According to ML-r2SCAN+rVV10, TaSe3 (10-1) (P21/m) deposited on MoS2 (0001) (P63/mmc) has a shortest distance across of 3.30 Å.
At the ML-r2SCAN+rVV10 level, Pd2B (110) (Pnnm) deposited on HfS3 (001) (P21/m) shows a shortest distance across of 2.47 Å.
At the ML-r2SCAN+rVV10 level, I-42d MgGeP2(001) on Fd-3m MgRh2O4(100) shows a shortest distance across of 1.75 Å.
According to ML-r2SCAN+rVV10, NbN (100) (Fm-3m) deposited on ZrS2 (0001) (P-3m1) has a shortest distance across of 2.59 Å.